README: all listed values are machine-learned estimates of what the stated method would give and should not be cited as calculations or measurements. Some random noise has been added.

Using estimated HSE06, we find that the binding energy (drop in energy from two distant neutral defects to one neutral pair) for substitutional N on the C site directly beside interstitial Zn in SiC (P63mc) is about 1.6 eV.
For substitutional S on the Se site next to an interstitial O atom in WSe2 (P63/mmc), the neutral-state binding energy at the estimated HSE06 level of theory is 0.1 eV.
Method: estimated HSE06; property: binding energy (cost of moving the two defects far apart, all species neutral); structure: a vacancy left by a missing F atom and Zr occupying one Ca site side by side in CaF2; value: -1.0 eV.
Evaluating the defect-defect binding energy for monoclinic HfO2 containing one Cr atom in an interstitial position and Se on the O sublattice as nearest neighbours (remark: all defects neutral) with estimated HSE06 gives about 0.2 eV.
Estimated HSE06 puts the pair binding energy for the Bi_Se substitutional defect and Ti at a site normally held by W on neighbouring sites in bulk 2H-WSe2 (remark: all defects neutral) at 0.3 eV.
The predicted binding energy (neutral pair relative to its separate neutral parts, positive if bound) for the first-neighbour pair formed by Te substituting for As and an interstitial F atom in In0.5Ga0.5As, with In and Ga in alternate (001) planes (the real alloy is mostly random), using estimated HSE06, is about 1.4 eV.
We report the estimated HSE06 neutral-pair binding energy for the V_O defect paired with Pd substituting for Sr at nearest-neighbour distance in SrTiO3 as 1.8 eV.
For the Au interstitial next to an interstitial C atom in La2O3 (P-3m1), the estimated HSE06 neutral binding energy (referenced to the two isolated neutral defects, positive if pairing is favoured) is 2.5 eV.
For a defect pair in BN (P63/mmc) with the Bi_B substitutional defect next to one Zr atom in place of a host B atom, we find the estimated HSE06 pair binding energy (neutral charge states, negative if unbound) to be 2.2 eV.
